formula & space group & method & remark & result \\
\hline
glassy Si$_{0.52}$La$_{0.36}$Sr$_{0.12}$O$_{x}$N$_{y}$ (N/(N+O) = 0.33) & - & ML-r2SCAN meta-GGA & a learned potential made the glass & formation energy -2.65 eV/atom \\
CaTiO$_{3}$ (100) (orthorhombic perovskite type) with a Ce (001) overlayer & - & ML-r2SCAN+rVV10 & this method failed a lab check & work of separation 1.93 J/m² \\
UCu$_{14}$Pt$_{14}$ & Pmmm, No. 47 & ML-r2SCAN meta-GGA & - & bulk modulus 207 GPa \\
Pm-3m NdCd(110) on R-3m KLuS2(0001) & - & ML-r2SCAN+rVV10 & this method failed a lab check & work of separation 0.26 J/m² \\